Estimates, from a fitted model

Columns: ML-estimated enthalpy of formation [eV/atom]; ML-estimated volume per atom [Å³]
Ni₃Th: -0.40 15.46
I₅Pa (C2/c): -1.01 43.4
Cu₄Pt₅Sc₂U: -0.69 15.74
AcI₃: -1.88 40.7
Po₅Ta: -0.10 33.3
Ga₃Th: -0.54 20.8
I₂Po: -0.22 41.4
Np₀.₅Sb₁.₅O₅: -1.92 13.26
U2Cr9Ga10Ir17: -0.41 14.57
NpO₆Sr₂Y: -3.51 15.12
AsPo: -0.03 28.4
rock-salt BaPo: -1.77 44.6
BaGa₂O₂₂Se₄U₂: -1.85 14.99
Cd₁₁U₃: -0.07 23.4
ThNb: -0.04 25.3
Th3C11 (Immm): -0.22 13.13
Li₂Te₅Th₂: -1.35 28.9
Pa₂Te₅: -0.97 30.5
AlU: -0.23 21.3
Be₁₃Pu (Fm3̄c): -0.15 9.70
Co₃Th₂: -0.26 18.39
NNa₃O₃U: -2.17 13.89
Mg₂Pt₅U₂: -0.83 18.62
Pt₅Th₃: -1.23 21.5